* BiO4Ta (C2/c): ML-r²SCAN energy separation to the next conduction band 0.12 eV
* O6Sn2Zr (Pmn2_1): ML-r²SCAN energy separation to the next conduction band 1.51 eV
* Cl4CsK2Tl (P2/m): ML-r2SCAN+rVV10 energy separation to the next conduction band 0.73 eV
* Fe2HfMgO6 (R3): ML-r²SCAN energy separation to the next conduction band 0.10 eV
* MgTi2S5 (Cmc21): ML-r²SCAN energy separation to the next conduction band 0.04 eV
* Al3Ge2O19Y7 (P2_12_12_1): ML-r²SCAN energy separation to the next conduction band 0.39 eV
* H3K2Mg3P3Rb4 (I-4m2): ML-r2SCAN+rVV10 energy separation to the next conduction band 0.26 eV
* C26H16S6 (P-1): ML-r2SCAN+rVV10 energy separation to the next conduction band 0.11 eV
* TlNdV2O8 (P4/nnc): ML-r²SCAN energy separation to the next conduction band 0.24 eV
* Ca2F8Zr (P-42_1c): ML-r²SCAN energy separation to the next conduction band 0.03 eV
* CrIn2S2Te2 (C2/m): ML-r2SCAN+rVV10 energy separation to the next conduction band 0.68 eV
* AgRhSe2 (P2_1): ML-r²SCAN energy separation to the next conduction band 0.54 eV
* SrIn2Bi2Se7 (I-42m): ML-r2SCAN+rVV10 energy separation to the next conduction band 0.21 eV
* AlCa10Hf8NbO50Sn10 (P-1): ML-r²SCAN energy separation to the next conduction band 0.28 eV
* MgO5Zr2 (P-1): ML-r²SCAN energy separation to the next conduction band 0.11 eV
* ClGe9H18N (P2_1): ML-r2SCAN+rVV10 energy separation to the next conduction band 0.05 eV